However they are worded, all statements below give machine-learned estimates of the named method's results, not calculations or measurements. Some random noise has been added.

For the binding energy of the Sb_Ge substitutional defect directly beside one Sr atom in place of a host Si atom in SiGe (remark: all defects neutral), surrogate HSE06 yields 1.81 eV.
Applied to substitutional Si and an interstitial H atom in adjacent positions in the Ge (Fd-3m) lattice, surrogate HSE06 gives the binding energy (drop in energy from two distant neutral defects to one neutral pair) as 0.72 eV.
If you need the total complex binding energy (summed formation energies of the neutral constituents minus that of the neutral cluster) for the dopant-decorated vacancy Be2SbV in silicon, surrogate HSE06 gives 4.79 eV.
For Sc on the Ge sublattice and vanadium at a site normally held by Ge in adjacent positions in the SiGe lattice, surrogate HSE06 gives the defect-pair binding energy (all species neutral, positive for attraction) as 1.9 eV.
The surrogate HSE06 functional places the neutral-pair binding energy (positive when the pair is more stable than its separate neutral parts) for one N atom in an interstitial position and the Re-on-Ge substitution in adjacent positions in the SiGe lattice at 1.9 eV.
If surrogate HSE06 is used for the Co interstitial in the first coordination shell of Ta substituting for Si in SiGe (F-43m), the resulting binding energy (energy released when two neutral defects form a neutral pair) is 2.01 eV.
